{"formula": "I4/mmm Tb2O2Te(101) on F-43m AlP(110)", "xc": "ML-r2SCAN+rVV10 with HSE06 band edges", "remark": "4f levels left out", "valence offset (film less substrate) [eV]": 1.1}
{"formula": "P63/mmc WS2(0001) on I4/mmm XeF2(110)", "xc": "ML-r2SCAN+rVV10 with HSE06 band edges", "valence offset (film less substrate) [eV]": 2.7}
{"formula": "P4/nmm BaHBr(001) on Fm-3m CsF(100), fit 2", "xc": "ML-r2SCAN+rVV10 with HSE06 band edges", "valence offset (film less substrate) [eV]": 1.1}
{"formula": "P-4m2 InGaSb2(100) [zincblende (110)] on Fm-3m HfO2(110)", "xc": "ML-r2SCAN+rVV10 with HSE06 band edges", "valence offset (film less substrate) [eV]": 3.6}
{"formula": "Rb2PtS2 (001) [Immm] covered by CaF2 (111) [Fm-3m]", "xc": "ML-r2SCAN+rVV10 with HSE06 band edges", "valence offset (film less substrate) [eV]": -6.8}
{"formula": "HfO2 (001) [Pbca] covered by RbTmS2 (0001) [R-3m]", "xc": "ML-r2SCAN+rVV10 with HSE06 band edges", "remark": "4f levels left out", "valence offset (film less substrate) [eV]": 5.1}
{"formula": "Fm-3m LiI(111) on I-42d AgCrSe2(101)", "xc": "ML-r2SCAN+rVV10 with HSE06 band edges", "valence offset (film less substrate) [eV]": -1.0}
{"formula": "In4Se3 (100) [Pnnm] covered by GaO2H (100) [Pnma]", "xc": "ML-r2SCAN+rVV10 with HSE06 band edges", "valence offset (film less substrate) [eV]": -3.9}
{"formula": "Si2N2O (110) [Cmc21] covered by Mg2GeO4 (111) [Fd-3m]", "xc": "ML-r2SCAN+rVV10 with HSE06 band edges", "valence offset (film less substrate) [eV]": -1.2}
{"formula": "Mg3P2 (110) [Ia-3] covered by CdSiAs2 (110) [I-42d]", "xc": "ML-r2SCAN+rVV10 with HSE06 band edges", "valence offset (film less substrate) [eV]": 1.0}
{"formula": "GaN (111)A [F-43m] covered by Cs2TeCl6 (110) [Fm-3m]", "xc": "ML-r2SCAN+rVV10 with HSE06 band edges", "valence offset (film less substrate) [eV]": 0.1}
{"formula": "MoS2 (0001) [P63/mmc] covered by KCl (100) [Fm-3m], fit 2", "xc": "ML-r2SCAN+rVV10 with HSE06 band edges", "valence offset (film less substrate) [eV]": -1.6}
{"formula": "P63/mmc LiNbO2(0001) on Cmc21 Si2N2O(100)", "xc": "ML-r2SCAN+rVV10 with HSE06 band edges", "valence offset (film less substrate) [eV]": 3.7}
{"formula": "Bi2S2Se (0001) [R-3m] covered by B (10-11) [R-3m], fit 2", "xc": "ML-r2SCAN+rVV10 with HSE06 band edges", "valence offset (film less substrate) [eV]": 0.8}
{"formula": "NiMoN2 (0001) [P63/mmc] covered by MgO (100) [Fm-3m]", "xc": "ML-r2SCAN+rVV10 with HSE06 band edges", "valence offset (film less substrate) [eV]": -3.3}
{"formula": "ErNiSb (110) [F-43m] covered by CuAlSe2 (110) [I-42d]", "xc": "ML-r2SCAN+rVV10 with HSE06 band edges", "remark": "4f levels left out", "valence offset (film less substrate) [eV]": -1.0}
{"formula": "TbNiSb (110) [F-43m] covered by ZrSiO4 (100) [I41/amd]", "xc": "ML-r2SCAN+rVV10 with HSE06 band edges", "remark": "4f levels left out", "valence offset (film less substrate) [eV]": -4.7}
{"formula": "SnTe (110) [Fm-3m] covered by BaSe3 (001) [P-421m]", "xc": "ML-r2SCAN+rVV10 with HSE06 band edges", "valence offset (film less substrate) [eV]": -1.7}
{"formula": "MnO2 (100) [P42/mnm] covered by BeAl2O4 (100) [Pnma]", "xc": "ML-r2SCAN+rVV10 with HSE06 band edges", "valence offset (film less substrate) [eV]": -0.1}
{"formula": "P21/c ZrO2(110) on P212121 BaGeO3(001), fit 2", "xc": "ML-r2SCAN+rVV10 with HSE06 band edges", "valence offset (film less substrate) [eV]": 1.1}
{"formula": "HfS2 (0001) [P-3m1] covered by HfO2 (010) [Pbca]", "xc": "ML-r2SCAN+rVV10 with HSE06 band edges", "valence offset (film less substrate) [eV]": -1.5}
{"formula": "CaZrO3 (010) [Pnma] covered by Cu2GeSe3 (010) [Cc]", "xc": "ML-r2SCAN+rVV10 with HSE06 band edges", "valence offset (film less substrate) [eV]": 2.9}
{"formula": "Si2N2O (010) [Cmc21] covered by ZnGa2Se4 (100) [I-4]", "xc": "ML-r2SCAN+rVV10 with HSE06 band edges", "valence offset (film less substrate) [eV]": 0.7}
{"formula": "P-3m1 AgScSe2(10-10) on Fm-3m Rb2PtCl6(100)", "xc": "ML-r2SCAN+rVV10 with HSE06 band edges", "valence offset (film less substrate) [eV]": 1.6}